crystal  symmetry  case  theory  remark  result
monoclinic AgAlMgS₃  C2/m  -  ML-r2SCAN+rVV10  without LO-TO splitting  highest zone-center phonon 478 cm-1
IrSb2  P21/c  Ge on Sb's site  ML-HSE06  further charges may be stable  transition level above valence band (0/-1) 0.00 eV
Rb4NaTaAs2S11  C2/c  -  ML-r2SCAN  -  static dielectric constant 8.0
orthorhombic CaS₄Sc₂  Pnma  missing sulfur atom (V_S)  ML-HSE06  further charges may be stable  transition level above valence band (+1/0) 2.22 eV
a-La-Pb-Te-O (cation ratio La:Pb:Te = 45:38:17)  -  -  ML-r2SCAN with HSE06's shift  a learned potential made the glass; this method failed a lab check  estimated Tauc gap 3.02 eV
R-3m PdCoO2(01-12) on I41/amd ThSiO4(100)  -  -  ML-r2SCAN+rVV10 with HSE06 band edges  this method failed a lab check  electron barrier 3.45 eV
monoclinic Na₂₄S₃₂Sb₇V  Cm  -  ML-r2SCANh  -  formation energy -1.00 eV/atom
(0 1 1) orthorhombic Ca₄MgO₅ surface  Pnn2  -  ML-r2SCAN  -  surface energy 1.06 J/m2